At the ML-r²SCAN+rVV10 with HSE06 band edges level, Ba2ZnBi2 (010) contacted by V2AlC (0001) (remark: this method failed a lab check) shows an electron Schottky barrier of 0.1 eV.
According to ML-r²SCAN+rVV10 with HSE06 band edges, RbLuS2 (10-14) contacted by Pt (100), fit 2 (remark: this method failed a lab check) has an electron Schottky barrier of 1.3 eV.